Values estimated by a neural network for real and hypothetical materials (not simulated directly):

With an ML model of a dielectric-dependent hybrid+SOC, we obtain for a β-Ga₀.₅Al₁.₅O₃/β-Ga₁.₂₅Al₀.₇₅O₃ heterostructure, coherently strained to (2̄01)-oriented β-Ga₂O₃ (remark: this method failed a lab check) a hole barrier from β-Al₁.₅Ga₀.₅O₃ into β-Al₀.₇₅Ga₁.₂₅O₃ of -0.25 eV.

With ML-DFT-r2SCAN, we obtain for EuCd₃Co₃₂P₂₀ [R3̄m] an estimated electronic band gap of 0.00 eV.

Calculations on Al₃In₂GeAs₆ [I4̄] with ML-DFT-HSE06 yield an estimated electronic band gap of 0.00 eV.

With ML-DFT-r2SCAN, we obtain for Na₄Cd₇Sn₆Sb₁₀ [R3c] (temperature: 300) a directionally averaged lattice thermal conductivity κl at 300 K for a monoisotopic composition (Peierls–Boltzmann equation, r2SCAN) of 0.41 W/m-K.

Calculations on NiNb₂O₆ [P321] with ML-r2SCAN+U (remark: without LO-TO splitting) yield a maximum zone-center phonon frequency (no LO-TO splitting) of 861 cm^-1.

With ML-DFT-HSE06, we obtain for TaVP₄ [C2/m] an estimated electronic band gap of 0.00 eV.

Calculations on cubic VN(100) grown on orthorhombic Sb₂S₃(100) with ML-r2SCAN+rVV10 (remark: this method failed a lab check) yield a W_sep of 0.55 J/m2.

Calculations on CaMgGe₆ [Pmm2] with ML-DFT-r2SCAN yield a bulk modulus K of 57 GPa.

With ML-r2SCAN+rVV10, we obtain for a film of CuZn(110) on rutile-structured GeO₂(100) (remark: this method failed a lab check) a W_sep of 0.67 J/m2.

With ML-r2SCAN with HSE06's shift, we obtain for amorphous La₀.₃₂Zr₀.₂₆Y₀.₂₃B₀.₁₉O₁.₆₃ (remark: a learned potential made the glass; this method failed a lab check) an estimated Tauc gap energy ET of 5.37 eV.

With ML-DFT-HSE06, we obtain for Y₆Sb₁₇IrO₃₆ [P1] an estimated electronic band gap of 2.40 eV.

With ML-DFT-r2SCAN, we obtain for Nb₂PdSn [P2₁/m] a bulk modulus K of 160 GPa.